Calculated results with some random noise added

N1 Zr1 (Fm-3m, #225), O–vacancy pair moving on the N sublattice, rock-salt | approximate r²SCAN | migration barrier (in all three dimensions) 3.18 eV
Cu2O (Pn-3m), H migration by the interstitial mechanism, cuprite, charge +1 | approximate r²SCAN | migration barrier (in all three dimensions) 0.44 eV
Ge1 O2 (P3<sub>1</sub>21, #152), P<sub>i</sub> migration, α-quartz, q = +5 | approximate HSE | migration barrier (along [0 0 1]) 1.7 eV
As1 Ga1 (F-43m, #216), Si<sub>i</sub> migration, zinc-blende, q = 0 | approximate HSE | migration barrier (in all three dimensions) 0.51 eV
HfSiO4 (I41/amd), H migration by the interstitial mechanism, zircon-type, charge -1 | approximate r²SCAN | migration barrier (in all three dimensions) 0.22 eV
AlAs (F-43m), Sb migration by the interstitial mechanism, zinc-blende, charge +1 | approximate r²SCAN | migration barrier (in all three dimensions) 0.81 eV
B1 N1 (F-43m, #216), Co<sub>i</sub> migration, zinc-blende, q = +1, unpaired electrons: 2 | approximate r²SCAN | migration barrier (in all three dimensions) 1.13 eV
O1 Zn1 (P6<sub>3</sub>mc, #186), F–vacancy pair moving on the O sublattice, wurtzite, q = +3 | approximate HSE (remark: The guest and the vacancy have formal charges of one sign, so they may repel, and be kept together only by the definition; The lowest form's or the saddle's largest moves, in the smaller cell and then in HSE06, add up to over 0.8 Å, so HSE06's value is less sure) | migration barrier (within the (0 0 1) plane) 0.78 eV